formula	symmetry	case	theory	result
YCo₂P₂	No. 139	(001) surface plane	ML-r2SCAN meta-GGA	adsorption energy of S by r2SCAN -2.7 eV
Y₅Si₃C	No. 193	(0001) surface plane	an ML model of the study of adsorption in HSE06+D4 (starting from r²SCAN's structures)	adsorption energy of CO by HSE06+D4 -2.4 eV
Tm₂Te₃Os	No. 194	(10-10) surface plane	an ML model of the study of adsorption in HSE06+D4 (starting from r²SCAN's structures)	adsorption energy of H by HSE06+D4 -0.8 eV
Cr₄Cu₃Sn	No. 51	(100) surface plane	ML-r2SCAN meta-GGA	adsorption energy of OH by r2SCAN -1.2 eV
Ni3Cu4Zn	C2/m	(110) surface	ML-RPBE	adsorption energy of OH by RPBE 0.0 eV
Ca3Pd2	I4/mmm	(101) surface	an ML model of the study of adsorption in HSE06 (starting from r²SCAN's structures)	adsorption energy of O by HSE06 -1.9 eV
Mg₃TiO₅	No. 11	(201) surface plane	an ML model of the study of adsorption in HSE06+D4 (starting from r²SCAN's structures)	adsorption energy of H by HSE06+D4 0.3 eV
Y₆GeSi₂S₃	No. 12	(100) surface plane	ML-RPBE	adsorption energy of H by RPBE -0.2 eV
NiPt₂Au₂	No. 129	(100) surface plane	ML-r2SCAN meta-GGA	adsorption energy of H by r2SCAN -0.4 eV
MgPr₂Te₄	No. 122	(100) surface plane	an ML model of the study of adsorption in HSE06+D4 (starting from r²SCAN's structures)	adsorption energy of OH by HSE06+D4 -0.1 eV
RuIrGe₂	No. 26	(102) surface plane	an ML model of the study of adsorption in HSE06 (starting from r²SCAN+rVV10's structures)	adsorption energy of O by HSE06 0.7 eV
In₂TiAl	No. 225	(111) surface plane	an ML model of the study of adsorption in HSE06 (starting from r²SCAN's structures)	adsorption energy of H by HSE06 -0.2 eV